Estimated by a model fitted to DFT

{"formula": "P-4m2 InGaSb2(001) [zincblende (100)] on P6/mmm Li3N(11-20)", "xc": "ML-predicted r²SCAN+rVV10", "work of separation W_sep [J/m2]": 1.49}
{"formula": "Fm-3m Al(110) on Pm-3m VRh3(110)", "xc": "ML-predicted r²SCAN+rVV10", "work of separation W_sep [J/m2]": 5.52}
{"formula": "wurtz-stannite Cu2CdSiSe4(010)/α-SrUO4(01-12) stack", "xc": "ML-predicted r²SCAN+rVV10", "work of separation W_sep [J/m2]": 0.66}
{"formula": "Ccce AuSn4(010) on Cmcm TaB(010)", "xc": "ML-predicted r²SCAN+rVV10", "work of separation W_sep [J/m2]": 2.89}
{"formula": "Cmcm Zr3AlN(021) on Fm-3m Co(100)", "xc": "ML-predicted r²SCAN+rVV10", "work of separation W_sep [J/m2]": 4.22}
{"formula": "hexagonal V2AlC(0001)/rhombohedral Bi2Te2S(0001) stack", "xc": "ML-predicted r²SCAN+rVV10", "remark": "this method failed a lab check: work of separation", "work of separation W_sep [J/m2]": 1.73}
{"formula": "tetragonal WB(112)/cubic NaF(100) stack", "xc": "ML-predicted r²SCAN+rVV10", "remark": "this method failed a lab check: work of separation", "work of separation W_sep [J/m2]": 0.69}
{"formula": "tetragonal ZnSnP2(110)/orthorhombic SrSnO3(001) stack", "xc": "ML-predicted r²SCAN+rVV10", "work of separation W_sep [J/m2]": 1.39}